Machine-learning estimates, not calculations

| Compound | Method | Remark | Work of separation W_sep [J/m2] |
|---|---|---|---|
| CoAl(110) on LiCl(110) (rock salt structure) | ML-predicted r2SCAN+rVV10 | this method failed a lab check: a work of adhesion's change between two substrates | 0.38 |
| cubic Mo3Ge (100)/orthorhombic nickel monosilicide (001) interface | ML-predicted r2SCAN+rVV10 | - | 4.26 |
| hexagonal tungsten diselenide (0001)/trigonal zirconium disulfide (0001) interface | ML-predicted r2SCAN+rVV10 | - | 0.32 |
| hexagonal Nb2AlC (0001)/hexagonal Zr5Si3 (0001) interface | ML-predicted r2SCAN+rVV10 | - | 4.59 |
| P6/mmm YbSi2(10-11) on C2/m CoGe(100) | ML-predicted r2SCAN+rVV10 | - | 2.47 |
| hexagonal erbium (0001)/tetragonal yttrium phosphate (100) interface | ML-predicted r2SCAN+rVV10 | this method failed a lab check: work of separation | 1.59 |
| hexagonal lanthanum (0001)/cubic CsHgF3 (100) interface | ML-predicted r2SCAN+rVV10 | this method failed a lab check: work of separation | 5.25 |
| cubic calcium (100)/hexagonal indium nitride (10-10) interface | ML-predicted r2SCAN+rVV10 | this method failed a lab check: work of separation | 2.09 |
| hexagonal Zr5Ge3 (10-10)/cubic holmium arsenide (100) interface | ML-predicted r2SCAN+rVV10 | - | 2.19 |
| C2221 Y3TaO7(110) on R-3m YOF(0001) | ML-predicted r2SCAN+rVV10 | - | 1.75 |
| tetragonal calcium molybdate (001)/hexagonal silicon nitride (10-10) interface | ML-predicted r2SCAN+rVV10 | - | 1.42 |
| P-3m1 Sc2C(01-11) on Im-3m Mo(110) | ML-predicted r2SCAN+rVV10 | - | 3.62 |
| cubic TbHg (110)/cubic YZn (100) interface | ML-predicted r2SCAN+rVV10 | - | 2.38 |
| gold (001) in contact with Ti-terminated 211 MAX-type titanium tin carbide (0001) | ML-predicted r2SCAN+rVV10 | this method has passed no lab check, and failed one on pairs that react | 4.34 |
| I-42d ZnGeP2(110) on F-43m DyNiSb(110) | ML-predicted r2SCAN+rVV10 | - | 1.67 |
| Fm-3m HfN(100) on Pnma Ni2Si(100) | ML-predicted r2SCAN+rVV10 | - | 3.55 |
| cubic nickel (111)/hexagonal lanthanum (0001) interface | ML-predicted r2SCAN+rVV10 | - | 3.5 |
| copper (001) in contact with rock salt-type titanium nitride (110) | ML-predicted r2SCAN+rVV10 | this method has passed no lab check, and failed one on pairs that react | 2.89 |
| hexagonal tantalum digermanide (0001)/cubic ScPd3 (111) interface | ML-predicted r2SCAN+rVV10 | - | 3.49 |
| I4/mmm WSi2(001) on Fd-3m Ge(110) | ML-predicted r2SCAN+rVV10 | this method failed a lab check: work of separation | 2.15 |
| tetragonal BaNb4O6 (100)/cubic scandium antimonide (100) interface | ML-predicted r2SCAN+rVV10 | - | 2.41 |
| cubic potassium auride oxide (100)/orthorhombic BiGaO3 (001) interface | ML-predicted r2SCAN+rVV10 | - | 0.79 |
| R-3c IrF3(0001) on Pmc21 ScAlN2(010) [wurtzite (10-10)] | ML-predicted r2SCAN+rVV10 | - | 3.06 |
| hexagonal silver cobalt oxide (0001)/rhombohedral CaSnF6 (01-12) interface | ML-predicted r2SCAN+rVV10 | - | 0.5 |